CuCd2InSe4 (Pmn21); ML-r2SCAN meta-GGA; electronic permittivity by r2SCAN 8.5
Dy2MgCdO5 (F-43m), Cu on Cd's site; ML-r2SCAN with HSE06 band edges (remark: further charges may be stable; 4f levels left out); transition level above valence band (+1/0) 1.05 eV
O-terminated diamond (111) covered by Pd3B; ML-r2SCAN with HSE06 band edges (remark: this method failed a lab check); electron barrier 3.49 eV
fluorine in molybdenum at 550 K; ML-r2SCAN meta-GGA; free energy of segregation to grain boundaries -2.70 eV